Cl2Hg3Li2O6W (space group P21/c) by ML-DFT (r2SCAN) → ε_elec from r2SCAN 4.18
Hg2Mo2O7 (space group Fd-3m) by ML-DFT (r2SCAN) → ε_elec from r2SCAN 9.7
In4La2O15Zn6 (space group Cc) by ML-DFT (r2SCAN) → high-frequency relative permittivity 4.44
K3NO4 (space group Pnma) by ML-DFT (r2SCAN) → ε_elec from r2SCAN 2.39
MnTi2O5 (space group Cmcm) by ML-HSE06, on the structure from r2SCAN+U → ε_∞ (HSE06) 4.81
O64SbZr31 (space group I-4m2) by ML-DFT (r2SCAN) → ε_elec from r2SCAN 5.09
CrMnO6Te (space group P-31c) by ML-r2SCAN and HSE06 → high-frequency relative permittivity 5.58
Ra3Tc2O7 (space group I4/mmm) by ML-DFT (r2SCAN) → high-frequency relative permittivity 5.95
Bi2O10Se3 (space group C2/c) by ML-DFT (r2SCAN) → high-frequency relative permittivity 3.96
InLaO8Ta2 (space group P-1) by ML-hybrid DFT (HSE06) → high-frequency relative permittivity 4.22
AgCe2Na3Se6 (space group C2/m) by ML-r2SCAN and r2SCAN+rVV10 → high-frequency relative permittivity 7.98
Na5ScO4 (space group Pmmn) by ML-hybrid DFT (HSE06) → high-frequency relative permittivity 2.55
AsF6Fe (space group R-3) by ML-hybrid DFT (HSE06) → high-frequency relative permittivity 2.71
PbPd2S5 (space group Pnma) by ML-DFT (r2SCAN) → ε_elec from r2SCAN 13.5
CsErS3Zn (space group P4) by ML-hybrid DFT (HSE06) → high-frequency relative permittivity 4.49
ordered Mg0.25Cd0.75Te (space group P-1) by ML-HSE06, on the structure from r2SCAN → ε_∞ (HSE06) 6.35
Ag3CrO8P2 (space group P-1) by ML-r2SCAN+U and HSE06 → high-frequency relative permittivity 3.68
Rh2Si2O7 (space group P-1) by ML-r2SCAN+U and HSE06 → high-frequency relative permittivity 4.27
MgMn2P2 (space group P-3m1) by ML-DFT (r2SCAN) → high-frequency relative permittivity 11.1
FeCl2·2H2O (space group C2/m) by ML-r2SCAN+U and HSE06 → high-frequency relative permittivity 2.75
Nd6Tl2Se3O7 (space group P1) by ML-hybrid DFT (HSE06) → high-frequency relative permittivity 5.66
BaAl2Ge4O12 (space group P21/c) by ML-DFT (r2SCAN) → ε_elec from r2SCAN 3.04
As4Te4 (space group P21/c) by ML-hybrid DFT (HSE06) → high-frequency relative permittivity 11.2
Ge15Se2 (space group P-3m1) by ML-r2SCAN+rVV10 and HSE06 → high-frequency relative permittivity 14.2